Machine-learning estimates, not calculations

[estimated r2SCAN+rVV10] Fm-3m Co(110) on I-4 ZnIn2Te4(001) (remark: this method failed a lab check: work of separation): W_sep = 2.2 J/m^2
[estimated r2SCAN+rVV10] LaOF(100) on top of RbCl(110): W_sep = 0.4 J/m^2